Estimates for ideal, clean interfaces

compound  functional  remark  ideal work of separation [J/m²]
cubic Fe3O4 (111) with a trigonal ZrTe2 (0001) overlayer  ML-predicted r2SCAN+rVV10  -  0.86
fcc Pb (111) with a hexagonal Hf5Ge3 (10-11) overlayer  ML-predicted r2SCAN+rVV10  -  2
orthorhombic Ag2BaSnS4 (001) with a CsCl-type YbPd (110) overlayer  ML-predicted r2SCAN+rVV10  this method failed a lab check: work of separation  1.61
R-3m RbLaO2(10-14) on Pnma Sb2Se3(100)  ML-predicted r2SCAN+rVV10  -  0.36
cubic GaP (110) with an orthorhombic CaZrO3 (100) overlayer  ML-predicted r2SCAN+rVV10  -  1.33
Ba(110) on YTaO4(−111) (M′-fergusonite structure)  ML-predicted r2SCAN+rVV10  this method failed a lab check: a work of adhesion's change between two substrates  0.92
Pnma PdGe(011) on I41/amd YPO4(100)  ML-predicted r2SCAN+rVV10  this method failed a lab check: work of separation  0.49
P21/c Co2Al9(101) on Fm-3m Ni(111)  ML-predicted r2SCAN+rVV10  -  3.93
body-centered tetragonal In (101) with a tetragonal Ni3P (100) overlayer  ML-predicted r2SCAN+rVV10  -  2.46
P63/mmc MoTe2(0001) on R-3m KHoS2(10-11)  ML-predicted r2SCAN+rVV10  -  0.22
cubic RuAl (100) with a hexagonal NdGa2 (10-12) overlayer  ML-predicted r2SCAN+rVV10  -  4.68
P21/c Sr2B2O5(001) on Pnma YCrO3(100)  ML-predicted r2SCAN+rVV10  -  1.49
rhombohedral Y6WO12 (01-12) with a tetragonal HgCdTe2 (001) [zincblende (100)] overlayer  ML-predicted r2SCAN+rVV10  -  0.59
orthorhombic V2C (110) with a hexagonal WC (11-20) overlayer  ML-predicted r2SCAN+rVV10  -  5.8
tetragonal Ca2ZnN2 (001) with a rhombohedral BaSnF6 (11-20) overlayer  ML-predicted r2SCAN+rVV10  -  0.67
hexagonal LaGa2 (0001) with a CsCl-type HoHg (111) overlayer  ML-predicted r2SCAN+rVV10  -  2.44
fcc Rh (110) with a tetragonal Zr3Si (110) overlayer  ML-predicted r2SCAN+rVV10  -  5.72
Pm-3m TiTc(110) on I4/mmm WSi2(001)  ML-predicted r2SCAN+rVV10  -  4.82
cubic ZrOS (110) with a cubic V3Ge (110) overlayer  ML-predicted r2SCAN+rVV10  this method failed a lab check: work of separation  2.68
Pm-3n Nb3Pt(100) on I4/mmm In(001)  ML-predicted r2SCAN+rVV10  -  2.83
P-3m1 HfTe2(0001) on R-3 CrBr3(0001)  ML-predicted r2SCAN+rVV10  this method failed a lab check: work of separation  0.2
Fm-3m La(111) on P-4m2 AlInP2(112) [zincblende (110)]  ML-predicted r2SCAN+rVV10  this method failed a lab check: work of separation  2.13
I4/mcm CoSn2(101) on I-42d AgAlTe2(101)  ML-predicted r2SCAN+rVV10  this method failed a lab check: work of separation  0.62
cubic InAs (100) with a cubic Xe (100) overlayer  ML-predicted r2SCAN+rVV10  -  0.18
CsCl-type YbIn (111) with a cubic NiMnSb (111) overlayer  ML-predicted r2SCAN+rVV10  -  2.41
hexagonal Sr (0001) with a cubic RuAl (111) overlayer  ML-predicted r2SCAN+rVV10  -  2.96
rhombohedral MgPdF6 (01-12) with an orthorhombic Na2PtO2 (011) overlayer  ML-predicted r2SCAN+rVV10  -  1.6
hexagonal Re (0001) with a cubic MgAg (111) overlayer  ML-predicted r2SCAN+rVV10  -  2.87
triclinic Nb2Se9 (010) with a monoclinic V2Se9 (110) overlayer  ML-predicted r2SCAN+rVV10  -  0.86
R3m MoS2(0001) on I-42d CdGeAs2(110)  ML-predicted r2SCAN+rVV10  -  0.26
tetragonal BaMoO4 (112) with a rutile IrO2 (100) overlayer  ML-predicted r2SCAN+rVV10  this method failed a lab check: work of separation  1.14
rhombohedral B (01-12) with an orthorhombic Ti9Se2 (010) overlayer  ML-predicted r2SCAN+rVV10  this method failed a lab check: work of separation  3.24